Neural-network predictions for real and hypothetical materials.

* Sc2Pd2O7 (space group C2/m): ML-DFT (r2SCAN) direction-averaged coefficient of linear thermal expansion (CLTE) at 300 K 4.1 ×10⁻⁶ K⁻¹